Neural-network predictions for real and hypothetical materials:

ML-r2SCAN with spin–orbit coupling run on orthorhombic Mn2NaRb2H7 (Pnma, orthorhombic) finished: conduction-electron spin splitting = 0.0 meV
ML-r²SCAN run on Al5Zn10Ga7Ir6 (C222) finished: atomization energy per atom with SOC = 3.63 eV per atom
ML-r2SCAN and r2SCAN+rVV10 run on rhombohedral SiAsO3 (R-3, rhombohedral) finished: highest longitudinal-optic (LO) polar mode frequency = 982 cm^-1
ML-r2SCAN+U and HSE06 run on Ra3Co2Ge4O14 (C2) finished: phonon contribution to the static permittivity = 7.9